Formula  Symmetry  Theory  Intensity reflection coefficient at 633 nm [%]
La6Y3Ni7Au  P-6m2  ML-r²SCAN  57.8
NiAu2Zn  Pmmn  ML-r²SCAN  61.3
LaZr2AlZn2  P1  ML-r²SCAN  55.1
ScMn2Ge2  I4/mmm  ML-r²SCAN  49.4
Ca2Al17  R-3m  ML-r²SCAN  82.4
Y4Hf3  I4/mmm  ML-r²SCAN  55.9
CrZr3Co4  I4/mmm  ML-r²SCAN  48.0
Ta4Nb3Rh6  R-3m  ML-r²SCAN  61.2
PrDy9Ga6Pd12  P-42m  ML-r²SCAN  54.6
Y2NiAg  P21/m  ML-r²SCAN  57.5
Y2NbC2  C2/c  ML-r²SCAN  36.9
HfNbIn  Pnma  ML-r²SCAN  54.3